Surrogate-model predictions

ML-estimated HSE06 run on diamond-cubic Ge (Fd-3m), complex of Nb in place of one Ge atom and Si substituting for Ge (remark: shallow levels aren't counted) finished: transition level above valence band (+1/-1) = 0.72 eV
ML-estimated HSE06 run on zircon, ZrSiO4, nearest-neighbor pair of tungsten in place of one silicon atom and nitrogen on the oxygen site (remark: shallow levels aren't counted) finished: transition level above valence band (0/-1) = 5.1 eV